Estimates from a network trained on simulations for possibly hypothetical materials (not calculations):

ML-r2SCAN+rVV10 with HSE06 band edges predicts that CoAl(110) on TiO2(101) (anatase structure) has an n-type barrier height of 0.14 eV.
ML-r2SCAN predicts that Na8Ca9In8Ge43 in P-43n (temperature: 300) has a lattice contribution to the thermal conductivity at 300 K (directional average, single isotope per element, r2SCAN + BTE) of 1.07 W/m-K.
ML-r2SCAN gives the amorphous SiO2/HfO2 interface modified by an oxide layer of 50 at.% Bi and 50 at.% Sc on a cation basis (remark: a learned potential made the glass; this method failed a lab check; the HfO2 is largely crystalline) a threshold voltage shift of -0.457 V.
ML-r2SCAN gives Fe8N in I4/mmm a plasma frequency ω_p of 3.62 eV.
ML-r2SCAN+rVV10 gives a neutral missing Be atom (Va(Be)) in Cs2BeVS4 in Fddd (at the Be-rich extreme) a defect formation enthalpy ΔH_f of 2.78 eV.
an ML model of a learned potential gives a-S-Si-Sb (19 at.% Si and 11 at.% Sb, balance S) a ρ of 2.30 g/cc.
ML-r2SCAN gives Sc6Si2C9 in P-1 an elastic shear modulus of 99 GPa.
ML-HSE06 gives NaTaAg2GeS6 in P-42m a predicted band-gap energy of 2.70 eV.
ML-r2SCAN gives a neutral missing Fe atom (VFe) in MnFeNi4Rb2 in P4/mmm (at the Fe-rich extreme) a defect formation enthalpy ΔH_f of 1.28 eV.
ML-PBEsol predicts that HfNi4Al8 in I4/mmm has a bulk resistivity at room temperature of 15.2 μΩ-cm.
ML-r2SCAN gives H23C27O2F3 in P32 an E_form of -0.20 eV atom⁻¹.
ML-r2SCAN+rVV10 predicts that a neutral missing Ga atom (VGa) in MgGa2As2 in P2/m (at the Ga-rich extreme) has a defect formation enthalpy ΔH_f of 1.64 eV.